Surrogate-model predictions

ML-estimated r2SCAN+rVV10 gives I4/mmm In(110) with a R$\bar{3}$m Y$_2$C(0001) overlayer a work per unit area to separate the interface into two free surfaces of 2.23 J/m2.

ML-estimated r2SCAN+rVV10 predicts that Cmmm Nb$_5$B$_6$(010) with a Fm$\bar{3}$m Pd(110) overlayer has a work per unit area to separate the interface into two free surfaces of 4.98 J/m2.

ML-estimated r2SCAN+rVV10 gives Fd$\bar{3}$m YNi$_2$(110) with an I4/mcm Mo$_5$Ge$_3$(110) overlayer a work per unit area to separate the interface into two free surfaces of 3.92 J/m2.

ML-estimated r2SCAN+rVV10 gives R$\bar{3}$m Bi$_2$Te$_3$(0001) with a Fm$\bar{3}$m VH$_2$(111) overlayer (remark: this method failed a lab check: work of separation) a work per unit area to separate the interface into two free surfaces of 0.39 J/m2.

ML-estimated r2SCAN+rVV10 predicts that P$\bar{4}$m2 HgCdTe$_2$(100) [zincblende (110)] with a Pnma GeS(001) overlayer has a work per unit area to separate the interface into two free surfaces of 0.25 J/m2.

ML-estimated r2SCAN+rVV10 gives Fddd TiGe2(010) on I41md TaP(101) a work per unit area to separate the interface into two free surfaces of 2.61 J/m2.

ML-estimated r2SCAN+rVV10 gives the Pt(111)–WB(110) interface (remark: this method has passed no lab check, and failed one on pairs that react) a reversible work per unit area to separate the interface into two free surfaces of 4.26 J/m2.

ML-estimated r2SCAN+rVV10 predicts that Pm$\bar{3}$m PrB$_6$(111) with a P2$_1$/m ZrTe$_3$(001) overlayer has a work per unit area to separate the interface into two free surfaces of 0.55 J/m2.

ML-estimated r2SCAN+rVV10 gives Fd$\bar{3}$m Ge(100) with a P$\bar{4}$3m Cu$_3$TaSe$_4$(100) overlayer a work per unit area to separate the interface into two free surfaces of 0.7 J/m2.

ML-estimated r2SCAN+rVV10 predicts that R$\bar{3}$m KPrO$_2$(0001) with a C2/m BaBiO$_3$(001) overlayer has a work per unit area to separate the interface into two free surfaces of 1.06 J/m2.

ML-estimated r2SCAN+rVV10 gives Fm-3m LiBr(100) on F-43m ScNiSb(100) a work per unit area to separate the interface into two free surfaces of 0.55 J/m2.

ML-estimated r2SCAN+rVV10 predicts that Pm-3m HoMg(110) on Pnma CaSnO3(100) (remark: this method failed a lab check: work of separation) has a work per unit area to separate the interface into two free surfaces of 3.25 J/m2.